In place of calculations or measurements, all entries below give a machine-learned model's estimate of what the named method would yield. Some random noise has been added.

For a system consisting of the PSeV complex in diamond-cubic Ge (Fd-3m), the ML-predicted DFT-HSE06 total neutral-cluster binding energy is 4.2 eV.
The ML-predicted DFT-r2SCAN result for the work of separation (relaxed, with the impurity staying on whichever surface gives the lower energy) of polar orthorhombic hafnia-type HfO₂(110) coated with Cu(001), with 4.1 atoms/nm² of P at the boundary (remark: not checked against measurements) is 0.8 J/m².
In this work, the segregation energy (negative when the best interface site is more stable than a site inside the semiconductor) for an extra Ag atom between lattice sites in the interfacial region of NbGe₂/SiGe(110) (remark: an idealized interface) at the ML-predicted DFT-r2SCAN level is about -1.7 eV.
For a S_i-Sc_Ca pair in CaF2 (calcium difluoride) (Fm-3m, No. 225), we find the ML-predicted DFT-HSE06 binding energy (neutral pair from neutral constituents, positive means attraction) to be about 6.4 eV.
In the case of Zn at an interstitial site sitting between the Ni₂Si (Co2Si type) film and the Ge(111) surface (remark: an idealized interface), the interface segregation energy (referenced to the dopant inside the semiconductor, negative if the best interface site attracts it) from ML-predicted DFT-r2SCAN is about -2.35 eV.
The ML-predicted DFT-HSE06 result for the binding energy of the complex (neutral defects, > 0 is attractive) of interstitial Pt neighboring a Cl-for-Se substitution (Pt<sub>i</sub>–Cl<sub>Se</sub>) in zinc blende ZnSe is 1.1 eV.
For one Sc atom in an interstitial position bound to the vacancy-dopant cluster AlV in silicon-I, the incremental binding energy (separate cluster and interstitial minus the combined complex, all neutral) at the ML-predicted DFT-HSE06 level of theory is 2.66 eV.
For the Te_Si substitutional defect where Li meets Si(001) (remark: an idealized interface), ML-predicted DFT-r2SCAN gives the interface segregation energy as about -4.7 eV.
[ML-predicted DFT-HSE06] The binding energy of the added interstitial for diamond cubic Si (Fd-3m) containing one Fe atom in an interstitial position attached to a cluster of three In substituted next to a vacancy (remark: all defects neutral) is 2.1 eV.
In the case of B on the Si sublattice at the interface that Si(001) forms with TaB₂ (AlB2 type) (remark: an idealized interface), the best-site segregation energy from ML-predicted DFT-r2SCAN is -0.3 eV.
With exchange and correlation described by ML-predicted DFT-r2SCAN, the work of adhesion (energy per area to part the interface into relaxed surfaces, leaving the impurity where the energy is lower) for the Rh(111)/BeAl₂O₄(100) stack with 8.3 atoms/nm² of Cl between the layers (remark: not checked against measurements) is 0.6 J/m².
